Task: estimate the ML model of a learned potential result for non-crystalline Te-Ge-As (11 at.% Ge and 8 at.% As, balance Te).
Answer: density 5.50 g/cm³

Task: estimate the ML model of a learned potential result for non-crystalline Ge-Se-Si (29 at.% Se and 23 at.% Si, balance Ge).
Answer: density 4.28 g/cm³

Task: estimate the ML model of a learned potential result for amorphous As26Ge12S62.
Answer: density 2.76 g/cm³

Q: What does an ML model of a learned potential give for non-crystalline magnesium silicon tantalum oxide (Mg₀.₆₃Si₀.₂₆Ta₀.₁₁O₁.₄₂₅)?
A: The density is 3.69 g/cm³.